ML-hybrid DFT (HSE06) predicts that Br6O18PtRb2 in R-3 has a predicted band gap of 4.1 eV.
ML-DFT (r2SCAN) gives crystalline Hf3V on amorphous Al2O3 (remark: a learned potential made the glass) a unrelaxed work of separation of 4.2 J/m².
ML-DFT (r2SCAN) gives BiHfMoTa in I4/mmm a plasma frequency of 3.5 eV.
ML-DFT (r2SCAN) predicts that amorphous Al0.43Si0.29Ta0.28O1.172N0.502 (remark: a learned potential made the glass) has a predicted gap with tail states of 2.7 eV.
ML-r2SCAN+rVV10 gives bilayer Te2PdSe6 (remark: this method failed a lab check) a work of separation of 0.34 J/m².
ML-DFT (r2SCAN) gives LiNaPaSe3 in P2_1/m a mean electron effective mass of 17 m_e.
ML-DFT (r2SCAN) predicts that amorphous (SnO2)0.4(MgO)0.34(ZnO)0.18(HfO2)0.08 (remark: a learned potential made the glass) has a static dielectric constant of 14.
ML-r2SCAN+rVV10 gives Fm-3m NdTe(100) on I-42d CuInS2(110) (remark: this method failed a lab check) a work of separation of 1.1 J/m².
ML-r2SCAN+rVV10 gives an iridium(111)/yttrium monosilicide (010) stack (remark: this method failed a lab check) a work of separation of 3.6 J/m².
ML-DFT (r2SCAN) gives a dilute As dopant in palladium in Fm-3m a heat of solution from its element of -1.0 eV.
ML-r2SCAN and HSE06 predicts that CdMg5S6 in C2/m has a static dielectric constant of 17.
ML-DFT (r2SCAN) gives the (111) surface of K2Sb4O11 in C2/m a surface energy of 0.9 J/m2.